Rough figures, taken from calculations and perturbed at random

| formula | symmetry | system | method | remark | result |
|---|---|---|---|---|---|
| α-Al2O3 | - | C-Ga pair (C_O–Ga_Al) | approximate HSE06 | - | transition level above valence band (+3/+2) 2.24 eV |
| GaN | - | Ca-vacancy pair (Ca_Ga–v_Ga) | approximate HSE06 | Ca_Ga–v_Ga(+1) can rearrange into a lower defect; the host may rearrange around Ca_Ga–v_Ga(+1); the host may rearrange around Ca_Ga–v_Ga(0); Ca_Ga–v_Ga can rearrange into a lower defect | transition level above valence band (+1/0) 1.15 eV |
| m-HfO2 | - | interstitial N (N_i) | approximate HSE06 | N_i can rearrange into a lower defect | transition level above valence band (0/-1) 2.65 eV |
| hafnon (HfSiO4) | - | substitutional N impurity at the O site (N_O) | approximate HSE06 | - | transition level above valence band (0/-1) 2.84 eV |
| ordered Hf0.5Zr0.5O2 | Pc | substitutional Ga impurity at the Hf site (Ga_Hf), atomically ordered alloy | approximate HSE06 | some electrons of Ga_Hf(-3) may be the host's own; the host may rearrange around Ga_Hf(-3) | transition level above valence band (-1/-3) 5.45 eV |
| 4H-SiC | - | N-O pair (N_i–O_i) | approximate HSE06 | N_i–O_i can rearrange into a lower defect; at or just beyond a band edge in HSE06 | transition level above valence band (-1/-3) 2.92 eV |